Machine-learning estimates for possibly hypothetical materials (not first-principles results):

Pd<sub>3</sub>Sn(110)/ScPtSb(110) Schottky contact by ML-r2SCAN+rVV10 with HSE06 band edges (remark: this method failed a lab check) -> E<sub>c</sub> − E<sub>F</sub> at the interface 0.89 eV
Ag2SiO3 (Aem2) by ML-r2SCAN -> mean linear CTE at 300 K 9.5 ppm/°C
Sm<sub>2</sub>(C<sub>4</sub>O<sub>4</sub>)<sub>3</sub>·4H<sub>2</sub>O (P2<sub>1</sub>/c, No. 14) by ML-HSE06 (remark: 4f levels left out) -> predicted energy band gap 3.99 eV
CSe (I4<sub>1</sub>/acd, No. 142) by ML-r2SCAN+U -> bulk modulus 10.9 GPa